Estimated by a model fitted to DFT

I4/m Nb5Te4(100) on Fd-3m Si(111) was studied in ML-estimated r2SCAN+rVV10 (remark: this method failed a lab check: work of separation), where its separation work equals 1.08 J m-2. the Al (100) [Fm-3m]/V8N (100) [P4_2/mnm] interface was studied in ML-estimated r2SCAN+rVV10, where its separation work equals 4.03 J m-2. the Nb3Au (100) [Pm-3n]/ZrSi2 (001) [Cmcm] interface was studied in ML-estimated r2SCAN+rVV10, where its separation work equals 3.33 J m-2. I4/mmm WSi2(001) on Fm-3m KH(100) was studied in ML-estimated r2SCAN+rVV10 (remark: this method failed a lab check: work of separation), where its separation work equals 0.67 J m-2. Within ML-estimated r2SCAN+rVV10, the ScSe (100) [Fm-3m]/HfTe5 (010) [Cmcm] interface is found to have a separation work of 0.62 J m-2. Within ML-estimated r2SCAN+rVV10, the YMg (100) [Pm-3m]/AgCu2PS4 (010) [Pmn2_1] interface (remark: this method failed a lab check: work of separation) is found to have a separation work of 4.1 J m-2. Ir (111) in contact with Ta-ended Ta2B (001) (CuAl2 type) was studied in ML-estimated r2SCAN+rVV10 (remark: this method has passed no lab check, and failed one on pairs that react), where its ideal work of separation (W_sep) equals 6.14 J m-2. the MgPd (100) [Pm-3m]/CoSn (0001) [P6/mmm] interface was studied in ML-estimated r2SCAN+rVV10, where its separation work equals 3.04 J m-2. Within ML-estimated r2SCAN+rVV10, the NiSi2 (110) [Fm-3m]/InGaSb2 (001) [P-4m2] [zincblende (100)] interface (remark: this method failed a lab check: work of separation) is found to have a separation work of 0.82 J m-2. Within ML-estimated r2SCAN+rVV10, the Ti5Si4 (100) [P4_12_12]/BAs (111)B [F-43m] interface (remark: this method failed a lab check: work of separation) is found to have a separation work of 2.87 J m-2. the Rh (100) [Fm-3m]/NbRu (110) [P4/mmm] interface was studied in ML-estimated r2SCAN+rVV10, where its separation work equals 6.2 J m-2. Hf (0001) in contact with ZrSi2 (001) (C49 type) was studied in ML-estimated r2SCAN+rVV10 (remark: this method has passed no lab check, and failed one on pairs that react), where its ideal work of separation (W_sep) equals 3.86 J m-2. the GdTaO4 (001) [P2/c]/HfO2 (100) [P4_2/nmc] interface was studied in ML-estimated r2SCAN+rVV10, where its separation work equals 1.79 J m-2. the ScPt3 (100) [Pm-3m]/ScSe (100) [Fm-3m] interface was studied in ML-estimated r2SCAN+rVV10, where its separation work equals 3.17 J m-2. P63/mmc Ru(0001) on C2/m Pt3Si(110) was studied in ML-estimated r2SCAN+rVV10, where its separation work equals 4.6 J m-2. Within ML-estimated r2SCAN+rVV10, Pm-3m RuAl(100) on Cmcm HfSi2(010) is found to have a separation work of 6.3 J m-2. Within ML-estimated r2SCAN+rVV10, the MoO2 (010) [P2_1/c]/SrTiO3 (100) [Pm-3m] interface (remark: this method failed a lab check: work of separation) is found to have a separation work of 1.17 J m-2. Within ML-estimated r2SCAN+rVV10, the Zr (0001) [P6_3/mmc]/NaF (100) [Fm-3m] interface (remark: this method failed a lab check: work of separation) is found to have a separation work of 0.55 J m-2. Within ML-estimated r2SCAN+rVV10, the Cu6Sn5 (100) [C2/c]/Rb2SnCl6 (110) [Fm-3m] interface (remark: this method failed a lab check: work of separation) is found to have a separation work of 0.43 J m-2. Within ML-estimated r2SCAN+rVV10, the YPt3 (111) [Pm-3m]/TaNi3 (100) [Pmmn] interface is found to have a separation work of 4.15 J m-2. Within ML-estimated r2SCAN+rVV10, Ir (111) in contact with BeAl2O4 (100) (olivine type) (remark: this method failed a lab check: a work of adhesion's change between two substrates) is found to have an ideal work of separation (W_sep) of 1.54 J m-2. Fm-3m Ir2P(111) on Pmn21 Ag3PSe4(010) was studied in ML-estimated r2SCAN+rVV10 (remark: this method failed a lab check: work of separation), where its separation work equals 1.59 J m-2. the Co2MnSn (110) [Fm-3m]/Zr5Te6 (10-11) [P-3m1] interface was studied in ML-estimated r2SCAN+rVV10, where its separation work equals 1.58 J m-2. Pnma MoGe2(101) on Cmcm TiSi2(010) was studied in ML-estimated r2SCAN+rVV10, where its separation work equals 3.53 J m-2.